ML-r2SCAN and r2SCAN+rVV10 gives RbInAsTe in C2/c a largest ωLO among the polar modes of 231 cm^-1.
ML-r2SCAN and r2SCAN+rVV10 gives AgC4N3 in #46 a largest ωLO among the polar modes of 2337 cm^-1.
ML-r2SCAN and HSE06 gives PdCuCl6 in P312 a largest ωLO among the polar modes of 360 cm^-1.
ML-DFT (r2SCAN) gives VCs4As9N2 in #2 a largest ωLO among the polar modes of 950 cm^-1.